Neural-network predictions for real and hypothetical materials (not first-principles results)

Compound, Space group, Method, Result
Ba6P2ON, C2/m, ML-r²SCAN+rVV10, absorption of a small sphere in water (700 to 1350 nm) 6.1 μm²/μm³
TiCo9Ga2, P4/mmm, ML-r²SCAN, width of hyperbolic range 0.00 eV